Machine-learning estimates, not calculations

[ML-estimated r²SCAN+rVV10] tetragonal Cu₂HgGeS₄ (110) grown on orthorhombic Sc₂S₃ (001): work of separation = 0.9 J/m²